Properties predicted by machine learning for possibly hypothetical materials (not first-principles results)

compound  symmetry  case  theory  surface energy [J m⁻²]
Y4CNS2  P2/m  (110) slab  ML-r²SCAN  1.09